Output of a DFT surrogate for real and hypothetical materials.

compound & theory & remark & work of separation W$_{sep}$ [J m-2] \\
\hline
trigonal SiTe$_2$ (01$\bar{1}$1)/orthorhombic SrZrO$_3$ (001) & ML-r²SCAN+rVV10 & this method failed a lab check & 0.70 \\